Learned estimates of DFT results for possibly hypothetical materials (not calculations):

[ML-r2SCAN+rVV10 with HSE06 band edges] P21/m TiS3(001) on Fm-3m MgO(100): Ev(film) - Ev(substrate) = 0.56 eV
[ML-r2SCAN with HSE06's shift] scandium niobium aluminum oxide glass (Sc0.43Nb0.33Al0.24O1.83) (remark: a learned potential made the glass; this method failed a lab check): predicted Eg (Tauc) = 4.50 eV
[ML-r2SCAN+U] LiAlV2O4 (space group P2/m): bulk modulus K = 170 GPa
[ML-r²SCAN] a-Al2O3 with a crystalline W3AlC4 metal gate, with 2 interfacial O atoms per nm² (remark: a learned potential made the glass): W_sep (unrelaxed) = 2.23 J m-2
[ML-r²SCAN] amorphous In67Si16Sn13W4 oxide (remark: a learned potential made the glass): static dielectric constant = 14.1
[ML-r²SCAN] Mn2PbF7 (space group C2/c, monoclinic) (remark: without LO-TO splitting): top zone-centre optical mode = 490 cm-1
[ML-r2SCAN+rVV10] Sc2CaSe4 (space group C2/m, monoclinic) (remark: without LO-TO splitting): top zone-centre optical mode = 294 cm-1
[ML-r2SCAN with HSE06 band edges] MoCaBa2O6 (space group Fm-3m, cubic), Mo antisite on the Ca site, at the defect's most favorable μ limit (remark: further charges may be stable): defect formation energy at mid-gap = -2.72 eV
[ML-r²SCAN] LaC9 (space group P2_1/c, monoclinic), (111) face: r2SCAN Ead(COOH) = -1.46 eV
[ML-r²SCAN] Mg2BaN2 (space group I4/mmm, tetragonal): direction-averaged phonon thermal conductivity of the isotopically pure crystal at room temperature from the Boltzmann transport equation with r2SCAN = 8.6 W/mK
[ML-r2SCAN+U] Bi2Ni2TiB4O13 (space group Cm, monoclinic), neutral Ni vacancy, nickel-rich environment: formation energy = 4.90 eV
[ML-HSE] PbK6Br3F23 (space group R3, rhombohedral): predicted band gap Eg = 4.46 eV
[ML-r²SCAN] Ni12ZrY3 (space group P4/mmm, tetragonal), (114) face: work function Φ = 3.77 eV
[ML-r2SCAN+rVV10 with HSE06 band edges] hexagonal CaIn2P2(0001) deposited on Nb3N5(110) (Cmcm): Ev(film) - Ev(substrate) = 1.71 eV
[ML-HSE] MgGeO3 (space group R-3), Te on Mg's site (remark: further charges may be stable): donor level (+1/0) above Ev = 4.20 eV
[ML-HSE] Tl2CdSnS4 (space group I-42m), interstitial Sn (remark: further charges may be stable): donor level (+1/0) above Ev = 1.19 eV